# A fitted model's guesses for possibly hypothetical materials

## β-Al0.75Ga1.25O3/β-Al0.25In0.5Ga1.25O3 on β-AlGaO3(010)
an ML model of a dielectric-dependent hybrid with spin–orbit coupling results
remark: this method failed a lab check
valence band offset Ev(β-Al0.75Ga1.25O3) − Ev(β-Al0.25In0.5Ga1.25O3): -0.20 eV

## interface of K0.5Ag0.5Ta0.5Nb0.5O3 with K0.5Na0.5Ta0.75Nb0.25O3 grown on K0.5Na0.5Ta0.75Nb0.25O3(001)
an ML model of a dielectric-dependent hybrid with spin–orbit coupling results
remark: this method failed a lab check
valence band offset Ev(K0.5Ag0.5Ta0.5Nb0.5O3) − Ev(K0.5Na0.5Ta0.75Nb0.25O3): 0.38 eV

## interface of Pb0.5Sr0.5SnO3 with PbTi0.5Zr0.5O3 grown on AgTaO3(001)
an ML model of a dielectric-dependent hybrid with spin–orbit coupling results
remark: this method failed a lab check
valence band offset Ev(Sr0.5Pb0.5SnO3) − Ev(PbZr0.5Ti0.5O3): -0.38 eV

## interface of PbGe0.5Hf0.5O3 with PbSn0.5Zr0.5O3 grown on LSAT(001)
an ML model of a dielectric-dependent hybrid with spin–orbit coupling results
remark: this method failed a lab check
valence band offset Ev(PbHf0.5Ge0.5O3) − Ev(PbZr0.5Sn0.5O3): 0.11 eV

## interface of β-In0.25Al0.75GaO3 with β-Ga1.25Al0.75O3 grown on β-AlIn0.25Ga0.75O3(001)
an ML model of a dielectric-dependent hybrid with spin–orbit coupling results
remark: this method failed a lab check
valence band offset Ev(β-Al0.75In0.25GaO3) − Ev(β-Al0.75Ga1.25O3): 0.03 eV

## interface of BiScO3 with SrHfO3 grown on BiScO3(001)
an ML model of a dielectric-dependent hybrid with spin–orbit coupling results
remark: this method failed a lab check
valence band offset Ev(BiScO3) − Ev(SrHfO3): 1.26 eV

## interface of SrSnO3 with SrTi0.5Sn0.5O3 grown on K0.5Ag0.5Ta0.75Sb0.25O3(001)
an ML model of a dielectric-dependent hybrid with spin–orbit coupling results
remark: this method failed a lab check
valence band offset Ev(SrSnO3) − Ev(SrSn0.5Ti0.5O3): -0.40 eV

## interface of Bi0.5La0.5ScO3 with LaInO3 grown on NaNbO3(001)
an ML model of a dielectric-dependent hybrid with spin–orbit coupling results
remark: this method failed a lab check
valence band offset Ev(La0.5Bi0.5ScO3) − Ev(LaInO3): 0.67 eV

## interface of β-Ga1.25Al0.75O3 with β-Ga0.5Al1.5O3 grown on β-Al0.25In0.5Ga1.25O3(010)
an ML model of a dielectric-dependent hybrid with spin–orbit coupling results
remark: this method failed a lab check
valence band offset Ev(β-Al0.75Ga1.25O3) − Ev(β-Al1.5Ga0.5O3): 0.19 eV

## interface of β-Al1.25In0.25Ga0.5O3 with β-In0.25Al0.75GaO3 grown on β-Ga2O3(010)
an ML model of a dielectric-dependent hybrid with spin–orbit coupling results
remark: this method failed a lab check
valence band offset Ev(β-Al1.25In0.25Ga0.5O3) − Ev(β-Al0.75In0.25GaO3): -0.16 eV

## interface of BaTiO3 with Bi0.5La0.5ScO3 grown on KSbO3(001)
an ML model of a dielectric-dependent hybrid with spin–orbit coupling results
remark: this method failed a lab check
valence band offset Ev(BaTiO3) − Ev(La0.5Bi0.5ScO3): -0.72 eV

## interface of Sr0.5Pb0.5Hf0.75Ge0.25O3 with SrHfO3 grown on LaInO3(001)
an ML model of a dielectric-dependent hybrid with spin–orbit coupling results
remark: this method failed a lab check
valence band offset Ev(Sr0.5Pb0.5Hf0.75Ge0.25O3) − Ev(SrHfO3): 1.09 eV

## interface of PbSnO3 with Y0.5La0.5LuO3 grown on BaTiO3(001)
an ML model of a dielectric-dependent hybrid with spin–orbit coupling results
remark: this method failed a lab check
valence band offset Ev(PbSnO3) − Ev(La0.5Y0.5LuO3): -0.02 eV

## PbZr0.25Ge0.75O3/PbTiO3 on SrHf0.75Ti0.25O3(001)
an ML model of a dielectric-dependent hybrid with spin–orbit coupling results
remark: this method failed a lab check
valence band offset Ev(PbZr0.25Ge0.75O3) − Ev(PbTiO3): -0.35 eV

## interface of Sr0.5Ba0.5ZrO3 with BaZrO3 grown on BiInO3(001)
an ML model of a dielectric-dependent hybrid with spin–orbit coupling results
remark: this method failed a lab check
valence band offset Ev(Ba0.5Sr0.5ZrO3) − Ev(BaZrO3): -0.07 eV

## interface of KSb0.75Ta0.25O3 with Y0.5La0.5ScO3 grown on SrHf0.25Ti0.75O3(001)
an ML model of a dielectric-dependent hybrid with spin–orbit coupling results
remark: this method failed a lab check
valence band offset Ev(KTa0.25Sb0.75O3) − Ev(La0.5Y0.5ScO3): -0.69 eV